These calculated values have been blurred a little, so none is exact

monoclinic HfO2 in P21/c, Li interstitial in the first coordination shell of C at a site normally held by O
functional: approximate HSE06
remark: at or just beyond a band edge in HSE06
E(-1/-3) − E_VBM: 5.67 eV